Surrogate-model predictions

ML-estimated r²SCAN+rVV10 run on V(110) on CaF2(110) (fluorite structure) (remark: this method failed a lab check: a work of adhesion's change between two substrates) finished: work of separation = 0.7 J m⁻²
ML-estimated r²SCAN+rVV10 run on Rh(001) on top of aluminium diboride-type YB2(10−11) (remark: this method has passed no lab check, and failed one on pairs that react) finished: work of separation = 4.4 J m⁻²
ML-estimated r²SCAN+rVV10 run on film of Mg(0001) on InTe(111) finished: work of separation = 1 J m⁻²
ML-estimated r²SCAN+rVV10 run on P-6m2 WN(0001) on Fm-3m KI(100) (remark: this method failed a lab check: work of separation) finished: work of separation = 0.7 J m⁻²